Surrogate-model predictions (not first-principles results)

Sc3In on ZnTe(001) was studied in ML-r2SCAN meta-GGA, where its interfacial energy γ equals -0.71 J m⁻².